MoP2S6 (space group P1) by ML-r2SCAN+rVV10 and HSE06 -> electronic permittivity 7.56
Co3Te8Rh6Se4 (space group Pm), (001) surface by ML-DFT-r2SCAN -> surface energy 0.55 J/m²
triclinic Mo2Mn13 (space group #2), (1 0 0) slab by ML-DFT-r2SCAN -> work function 3.88 eV
amorphous Si32.3Zr1O66.7 by ML-r2SCAN+rVV10 (remark: a learned potential made the glass) -> formation energy -2.99 eV/atom
trigonal Y2Ge3N4 (space group #164), Ba_Y defect by ML-r2SCAN with HSE06 band edges (remark: further charges may be stable) -> transition level above valence band (0/-1) 0.07 eV
Fm-3m NaBr(100) on P63/mmc BN(0001) by ML-r2SCAN+rVV10 with HSE06 band edges -> valence offset (film less substrate) 0.01 eV
Ir(111) on a MgF2(110) (rutile structure) substrate by ML-r2SCAN+rVV10 with HSE06 band edges -> electron barrier 3.59 eV
orthorhombic C8H6Br2O (space group #19), (1 0 1) slab by ML-DFT-r2SCAN -> adsorption energy of CH3 by r2SCAN 1.19 eV
trigonal Pd5C3Bi (space group #147), (0001) slab by ML-DFT-r2SCAN -> work function 4.29 eV
amorphous Sn53In26Si12Zn9 oxide by ML-r2SCAN with HSE06's shift (remark: a learned potential made the glass; this method failed a lab check) -> predicted Tauc gap 2.46 eV
cubic ordered Mg0.25Hg0.75S (space group #215), H_i defect by ML-DD-RSH-CAM (remark: further charges may be stable) -> transition level above valence band (+1/0) 1.72 eV
Pnnm PtGe2(101)/P63/mmc BN(0001) interface by ML-r2SCAN+rVV10 with HSE06 band edges (remark: this method failed a lab check) -> electron barrier 3.04 eV